Properties predicted by machine learning for possibly hypothetical materials.

Calculations on amorphous Ta59Mg27Hf14 oxide with ML-r²SCAN (remark: a learned potential made the glass) yield a static dielectric constant of 17.0. With ML-r²SCAN, we obtain for (Ta2O5)0.423(HfO2)0.374(La2O3)0.122(Nb2O5)0.081 glass (remark: a learned potential made the glass) a static dielectric constant of 19.6.